| crystal | space group | system | theory | remark | result |
|---|---|---|---|---|---|
| intermetallic Mg7In2(001) slab | C2/m | - | ML-DFT (r2SCAN) | - | E_vac − E_F 3.82 eV |
| amorphous Si23.8Li11.1B4.8O60.3 | - | - | ML-r2SCAN+rVV10 | a learned potential made the glass | Young's modulus 61 GPa |
| SrIrSiN(104) slab | P4/nmm | - | an ML model of the study of adsorption in HSE06+D4 (starting from r2SCAN+rVV10's structures) | - | HSE06-D4 E_ad of H -0.98 eV |
| barium aluminum oxide Ba2Al2O5 | Ima2 | migration of the Ba vacancy, ion charge: 2, path: the easiest | ML-HSE06 on a learned potential's paths | - | diffusion energy barrier 1.57 eV |
| amorphous zirconium-germanium-silicon-selenium (7 at.% Zr, 32 at.% Ge, 35 at.% Si and 26 at.% Se) | - | - | ML-r2SCAN+rVV10 | a learned potential made the glass | mass density 4.20 g/cm^3 |
| Sc4GaS3 | P63/mmc | - | ML-DFT (r2SCAN) | - | predicted band gap E_g 0.00 eV |
| W(110) on NaTaO3(001) (orthorhombic perovskite structure) | - | - | ML-r2SCAN+rVV10 with HSE06 band edges | - | Φ_Bn 0.18 eV |
| cubic NaF(100) on tetragonal K2HgO2(110) | - | - | ML-r2SCAN+rVV10 | this method failed a lab check | work of separation W_sep 0.34 J/m² |
| CeSe2S | P-3 | - | ML-r2SCAN and r2SCAN+rVV10 | - | static k value 18.0 |
| magnesium rhodium phosphide Mg4Rh7P6 | Im-3m | - | ML-DFT (r2SCAN) | - | plasma energy 2.53 eV |
| film of rhombohedral CdCl2(0001) on monoclinic BiVO4(110) | - | - | ML-r2SCAN+rVV10 with HSE06 band edges | - | valence band discontinuity ΔE_v (positive if higher in CdCl2) -2.30 eV |
| amorphous Zn87Zr13 oxynitride with 24% N | - | - | ML-r2SCAN with HSE06's shift | a learned potential made the glass; this method failed a lab check | predicted optical band gap (Tauc) 2.35 eV |
| YGeTe3 | P-31c | Y and Ge on each other's sites, charge: 0 | ML-DFT (r2SCAN) | - | close anti-site pair energy 2.37 eV |
| monolayer SnS on TaC(100) | - | - | ML-r2SCAN+rVV10 with HSE06 band edges | this method failed a lab check | Φ_Bn 0.54 eV |
| amorphous Si22.7Al9.2Y1.8Sc1.8O64.5 | - | - | ML-DFT (r2SCAN) | a learned potential made the glass | ΔE_f -3.03 eV/atom |
| Hf6In4Ga3Te3Se2 | Cmcm | - | ML-r2SCAN+rVV10 | - | plasma energy 2.73 eV |
| silver cadmium indium sulfide AgCd2InS4 | Cm | Sn incorporated on the In sublattice | ML-r2SCAN+rVV10 with HSE06 band edges | further charges may be stable | trap level E_t − E_v (+/0) 1.14 eV |
| PtTe/1L-ZrS2 contact | - | - | ML-r2SCAN+rVV10 | - | unrelaxed interfacial cleavage energy 0.29 J/m² |
| zinc magnesium telluride Zn3MgTe4 | I-42m | Mg_i migration, ion charge: 2, path: the easiest | ML-r2SCAN on a learned potential's paths | - | diffusion energy barrier 0.60 eV |
| strontium magnesium tetrafluoride (SrMgF4) | Cmc2_1 | Pt incorporated on the Mg sublattice | ML-hybrid DFT (HSE06) | further charges may be stable | trap level E_t − E_v (0/-) 7.38 eV |
| Ca11GeTe8Se4 | P1 | - | ML-HSEsol | - | predicted band gap E_g 2.30 eV |
| SnSiSe4(103) slab | P-42c | from the bulk band edges | ML-r2SCAN+rVV10 | - | E_vac − E_VBM 6.00 eV |
| chalcopyrite copper indium ditelluride | - | H interstitial | ML-r2SCAN with HSE06 band edges | further charges may be stable | trap level E_t − E_v (+/0) 0.59 eV |
| intermetallic ZrAu(100) slab | Fm-3m | - | ML-RPBE | - | O adsorption energy (RPBE) -2.04 eV |
| hafnium titanium sulfide HfTi2S3 | P-62m | (10-10) surface plane | ML-DFT (r2SCAN) | - | E_vac − E_F 3.75 eV |
| potassium platinum selenide KPtSe2 | I4/mmm | (001) surface plane | ML-RPBE | - | N adsorption energy (RPBE) 2.43 eV |
| La2Mn4Ni12Pd5 | Pc | - | ML-DFT (r2SCAN) | - | Drude plasma frequency calculated with r2SCAN 2.74 eV |
| hexagonal NbN(10-10)/monoclinic Ba3As14(010) | - | - | ML-r2SCAN+rVV10 with HSE06 band edges | this method failed a lab check | Φ_Bn 0.89 eV |
| Zr2AsTe | R-3m | As and Zr on each other's sites, charge: 0 | ML-DFT (r2SCAN) | - | close anti-site pair energy 5.79 eV |
| niobium vanadium carbide Nb3VC3 | Cmcm | - | ML-DFT (r2SCAN) | - | ρ(300 K) 38.9 μΩ cm |
| monoclinic caesium lithium sulphate | - | - | ML-DFT (r2SCAN) | - | modulus of rigidity (G) 12.3 GPa |
| TiRu/Ge(110) metal-semiconductor junction | - | - | ML-DFT (r2SCAN) | - | interfacial energy 1.03 J/m² |